Calculated results with some random noise added

1. 4H-SiC (P63mc), diffusion of interstitial Mo, q=+1, unpaired electrons: 1: approximate HSE06 migration barrier (within the (0 0 1) plane) 3.48 eV